Properties predicted by machine learning for materials that may not exist

We ran ML-r2SCAN on Ag2MoB2 (P4/mbm) and found that its perceptual lightness L* is 78.0. When MgAg4Sn6 (Cm) is calculated with ML-r2SCAN, the perceptual lightness L* is 90.0. We ran ML-r2SCAN on Mg5CrFe4 (P4/mmm) and found that its perceptual lightness L* is 81.5. When Ce3Ag2Mg4 (C2/m) is calculated with ML-r2SCAN, the perceptual lightness L* is 82.1. When MgRuAl5 (P4/mmm) is calculated with ML-r2SCAN, the perceptual lightness L* is 82.9. When Ta6TiIr5 (Cmmm) is calculated with ML-r2SCAN, the perceptual lightness L* is 79.6. We ran ML-r2SCAN on Mg3NiV3 (C2/m) and found that its perceptual lightness L* is 80.1. We ran ML-r2SCAN on Tm2ZrCuSi4AsPd6 (Immm) and found that its perceptual lightness L* is 75.1. When NaLi2HfF8 (I-4) is calculated with ML-r2SCAN, the perceptual lightness L* is 29.7. When La3CSe2 (Fddd) is calculated with ML-r2SCAN+rVV10, the perceptual lightness L* is 56.2. We ran ML-r2SCAN on CeIn2 (Cmmm) and found that its perceptual lightness L* is 80.8. We ran ML-r2SCAN on Co26Si3Ge2Ir5 (P-3m1) and found that its perceptual lightness L* is 81.8. We ran ML-r2SCAN on Pd7PbBi2As2 (I4/mmm) and found that its perceptual lightness L* is 85.2. When Mg2In5Au (Cmcm) is calculated with ML-r2SCAN, the perceptual lightness L* is 94.1. We ran ML-r2SCAN on Y4Pt2In5 (P2/m) and found that its perceptual lightness L* is 78.9. We ran ML-r2SCAN on Sc4Mg (Pbam) and found that its perceptual lightness L* is 78.5. When CaPtZn (Imma) is calculated with ML-r2SCAN, the perceptual lightness L* is 81.2. When HfCo4Fe (P6/mmm) is calculated with ML-r2SCAN, the perceptual lightness L* is 81.6. We ran ML-r2SCAN on CaRhZn5 (P4/mmm) and found that its perceptual lightness L* is 84.4. We ran ML-r2SCAN on Mg2Pd3Sb4 (I4/mmm) and found that its perceptual lightness L* is 81.1. We ran ML-r2SCAN on Sc6RuGe5 (I4/mmm) and found that its perceptual lightness L* is 76.6. We ran ML-r2SCAN on MgIr4In3 (P4/mmm) and found that its perceptual lightness L* is 76.9. We ran ML-r2SCAN+rVV10 on Bi6Sb3TeO2 (C2/m) and found that its perceptual lightness L* is 81.7. When BaPt4Ge (Cmcm) is calculated with ML-r2SCAN, the perceptual lightness L* is 79.0.